Estimates for ideal, clean interfaces

Ga(010) on top of ZnF₂(100) was studied in estimated r²SCAN+rVV10 (remark: this method has passed no lab check, and failed one on pairs that react), where its work of separation equals 1 J/m2.